Approximate values from a learned model for real and hypothetical materials (not calculations):

Compound, Symmetry, Case, Functional, Remark, Result
Fm-3m Au(111) on P-4m2 AlInP2(001) [zincblende (100)], -, -, ML-r²SCAN+rVV10 with HSE06 band edges, this method failed a lab check, electron barrier 1.35 eV
C3N3Sr3Ta, "P63/m, hexagonal", 300 K, ML-DFT (r2SCAN), -, isotopically pure lattice thermal conductivity 2.06 W/(m K)
Hf(0001) on SiC(110) (zinc blende structure), -, -, ML-r²SCAN+rVV10 with HSE06 band edges, -, electron barrier 0.51 eV
AlBaNaO6W, "P1, triclinic", -, ML-DFT (r2SCAN), -, shear modulus 71 GPa